Values estimated by a neural network for real and hypothetical materials (not calculations):

tetragonal BaMgO$_{2}$ in P4/nmm; ML-GW (G₀W₀@r2SCAN); estimated band gap with spin-orbit coupling 5.08 eV